These calculated values have been blurred a little, so none is exact.

The entry for the antimony dopant at void site 2, surrounded by 3 Ti and 6 Si atoms, in an amorphous Ti0.50Si0.50 contact layer on silicon (wide sample 7) records the approximate HSE06+SOC n-SBH change as 0.1 eV.
Method: approximate r2SCAN (Ansatz, on VASP's structure, cells: 2); property: n-SBH change; structure: As for Si in plane 4 (site 2, with 4 Si as neighbours) at a contact of amorphous Co0.50Si0.50 on Si, sample 2; value: -0.82 eV.
Turning to an atom of phosphorus inserted among 4 Ti and 4 Si neighbours in a void of the amorphous Ti0.50Si0.50 contact film on Si (sample no. 17, site no. 3), the approximate HSE06+SOC n-SBH change amounts to about 0.00 eV.
The table lists the approximate HSE06+SOC n-SBH change for substitutional As on Si site 1 (1 Ti, 1 Ge and 2 Si neighbors) in plane 1 of the amorphous Ti0.50(Si,Ge)0.50/Si0.5Ge0.5 interface (sample 3) as 0.07 eV.
Q: What is the approximate r2SCAN (VASP, unrelaxed, k points: 4, spin orbit: False) n-SBH change for substitutional Sn on Si site 1 (2 Ti and 5 Si neighbors) in layer 1 of the a-Ti0.62Si0.38/Si interface (sample 2)? A: -0.1 eV.
For the As-doped a-Ti0.50Si0.50/Si contact (sample 14, dopant on Si site 1 in plane 4, with 4 Si neighbors), the n-SBH change expected from approximate r2SCAN (VASP, unrelaxed, k points: 4) is -0.6 eV.
Density functional theory with approximate HSE06+SOC puts the n-SBH change for a-Ti0.50(Si,Ge)0.50/Si0.5Ge0.5 interface model 2 with S_Ge in plane 4 (site 4, first shell of 3 Ge and 1 Si) at -0.30 eV.
For Sb for Si in plane 1 (site 1, with 4 Si as neighbours) at a contact of amorphous Ni0.50Si0.50 on Si, sample 3, we find the approximate r2SCAN (Ansatz, on VASP's structure, spin orbit: False) n-SBH change to be about -0.44 eV.
At the approximate HSE06+SOC level, the n-SBH change for P in a void of the film (site 2, with 3 Zr and 3 Si as neighbours) at a contact of amorphous Zr0.50Si0.50 on Si, sample 2 is 0.33 eV.
The predicted n-SBH change for the As-doped a-Ti0.50Si0.50/Si contact (sample 3, dopant on Si site 1 in plane 4, with 4 Si neighbors), using approximate HSE06 (Ansatz, unrelaxed, k points: 2), is -0.40 eV.
What does approximate r2SCAN (Ansatz, on VASP's structure) give for the n-SBH change of substitutional As on Ge site 5 (5 Ti, 1 Ge and 1 Si neighbors) in the amorphous Ti0.33(Si,Ge)0.67 contact film on Si0.5Ge0.5 (sample 2)? about 0.17 eV.
Turning to sample 6 of the Si/amorphous Ti0.50Si0.50 junction with Si replaced by As at site 13 of the film (neighbour shell of 6 Ti and 2 Si), the approximate r2SCAN (Ansatz, on VASP's structure) n-SBH change amounts to 0.11 eV.
For a system consisting of the Ga-doped a-Ti0.33Si0.67/Si contact (sample 1, dopant on Si site 3 in plane 2, with 4 Si neighbors), the approximate r2SCAN (VASP, unrelaxed) n-SBH change is 0.3 eV.
Turning to sample 2 of the Ge/amorphous Ti0.50Ge0.50 junction with Ge replaced by S at site 9 of the film (neighbour shell of 6 Ti and 2 Ge), the approximate r2SCAN (VASP, relaxed) n-SBH change amounts to about 0.0 eV.
If approximate r2SCAN (VASP, relaxed, k points: 4, spin orbit: False) is used for the As-doped a-Pt0.50Si0.50/Si contact (sample 3, dopant on Si site 1 in plane 4, with 4 Si neighbors), the resulting n-SBH change is about -0.88 eV.
Our approximate HSE06+SOC estimate of the n-SBH change for Sb substituting for Si in the amorphous Ti0.50(Si,Ge)0.50 film of a contact to Si0.5Ge0.5 (sample 2, site 3, 7 Ti and 2 Si neighbors) is about -0.07 eV.
The short answer is that the approximate r2SCAN (VASP, relaxed, k points: 4) n-SBH change for substitutional P on Si site 3 (4 Ti and 2 Si neighbors) in layer 1 of the a-Ti0.50Si0.50/Si interface (sample 7) is -0.07 eV.
